A fitted model's guesses (not simulated directly).

With ML-r2SCAN with HSE06 band edges, we obtain for Li on Be's site in LiBe2AlS4 (space group I-42m) (remark: further charges may be stable) a transition level above valence band (0/-1) of 0.94 eV.
With ML-HSE06, we obtain for a vacant H site in C7H10N2 (space group P21/c) (remark: further charges may be stable) a transition level above valence band (0/-1) of 2.00 eV.
With ML-r2SCAN with HSE06 band edges, we obtain for N substituting for O in Al4B6O15 (space group R3) (remark: further charges may be stable) a transition level above valence band (0/-1) of 3.35 eV.
With ML-r2SCAN+rVV10 with HSE06 band edges, we obtain for Co substituting for Mo in molybdenum(IV) sulfide (space group P63/mmc) (remark: further charges may be stable) a transition level above valence band (0/-1) of 0.61 eV.
With ML-r2SCAN+rVV10 with HSE06 band edges, we obtain for a vacant Se site in Cs2PtTe4Se12 (space group P-4b2) (remark: further charges may be stable) a transition level above valence band (0/-1) of 1.03 eV.
Calculations on As vacancy in B13As3 (space group P1) with ML-r2SCAN+rVV10 with HSE06 band edges (remark: further charges may be stable) yield a transition level above valence band (0/-1) of 2.11 eV.
With ML-HSE06, we obtain for a vacant Rb site in RbHoP2O7 (space group P21/c) (remark: further charges may be stable; 4f levels left out) a transition level above valence band (0/-1) of 0.74 eV.
With ML-r2SCAN with HSE06 band edges, we obtain for Pd on In's site in BaIn2O4 (space group Pnma) (remark: further charges may be stable) a transition level above valence band (0/-1) of 2.63 eV.
With ML-DD-RSH-CAM, we obtain for N on S's site in Mg6HfS8 (space group Fm-3m) (remark: further charges may be stable) a transition level above valence band (0/-1) of 0.77 eV.
With ML-r2SCAN with HSE06 band edges, we obtain for a vacant Se site in AgBSeS (space group Cc) (remark: further charges may be stable) a transition level above valence band (0/-1) of 1.42 eV.
Calculations on a vacant Ba site in Ba3P2Se8 (space group P-3m1) with ML-HSE06 (remark: further charges may be stable) yield a transition level above valence band (0/-1) of 0.30 eV.
Calculations on Al substituting for Ge in germanium monosulfide (space group Pnma) with ML-r2SCAN+rVV10 with HSE06 band edges (remark: further charges may be stable) yield a transition level above valence band (0/-1) of 1.00 eV.